# Surrogate-model predictions for real and hypothetical materials (not calculations)

crystal  symmetry  method  vibrational free energy (1000 K) [meV/atom]
Mn2SiSe4  Pnma, No. 62  ML-r2SCAN  -411
Ba6HfS8  Fm-3m  ML-r2SCAN  -436
Ti3Co  Pm-3n, No. 223  ML-r2SCAN  -368
CrCo4Bi2I6O30  Cc, No. 9  ML-r2SCAN+U  -231